Estimated by a model fitted to DFT

1. R-3m Pt3Te4(0001) on Pm-3m FeNi3(100): surrogate r2SCAN+rVV10 work of separation 2.13 J/m²
2. NbC (100) (Fm$\bar{3}$m) with a Sb (0001) (R$\bar{3}$m) overlayer: surrogate r2SCAN+rVV10 work of separation 0.69 J/m²
3. Ta$_{6}$S (001) (C2/c) with an YNi$_{2}$ (110) (Fd$\bar{3}$m) overlayer: surrogate r2SCAN+rVV10 work of separation 4.33 J/m²
4. B$_{13}$C$_{2}$ (0001) (R$\bar{3}$m) with a SiTe$_{2}$ (0001) (P$\bar{3}$m1) overlayer: surrogate r2SCAN+rVV10 work of separation 1.55 J/m²
5. VB (010) (Cmcm) with a LaCu$_{2}$ (0001) (P6/mmm) overlayer: surrogate r2SCAN+rVV10 work of separation 3.95 J/m²
6. AuZn (110) (Pm$\bar{3}$m) with a Cu (100) (Fm$\bar{3}$m) overlayer: surrogate r2SCAN+rVV10 work of separation 2.99 J/m²
7. P63/mmc Lu(0001) on Pnma LaYO3(100): surrogate r2SCAN+rVV10 (remark: this method failed a lab check: work of separation) work of separation 2.17 J/m²
8. La$_{2}$SiO$_{5}$ (010) (P2$_{1}$/c) with a ZrRu (110) (Pm$\bar{3}$m) overlayer: surrogate r2SCAN+rVV10 (remark: this method failed a lab check: work of separation) work of separation 1.43 J/m²
9. HoTe (100) (Fm$\bar{3}$m) with a V$_{2}$GaC (10$\bar{1}$0) (P6$_{3}$/mmc) overlayer: surrogate r2SCAN+rVV10 work of separation 1.25 J/m²
10. film of Ru (0001) on Bi$_{2}$O$_{3}$ (010): surrogate r2SCAN+rVV10 (remark: this method failed a lab check: a work of adhesion's change between two substrates) work of separation 1.17 J/m²
11. Mg$_{3}$Sb$_{2}$ (10$\bar{1}$1) (P$\bar{3}$m1) with a ThNi$_{2}$ (0001) (P6/mmm) overlayer: surrogate r2SCAN+rVV10 (remark: this method failed a lab check: work of separation) work of separation 2 J/m²
12. I-42d CuPN2(101) on Fm-3m NaF(100): surrogate r2SCAN+rVV10 work of separation 0.55 J/m²